Surrogate-model predictions

| Compound | Functional | Work of separation [J m⁻²] |
|---|---|---|
| cubic SrTiO₃(110)/rhombohedral CuInO₂(11-20) interface | estimated r²SCAN+rVV10 | 1.4 |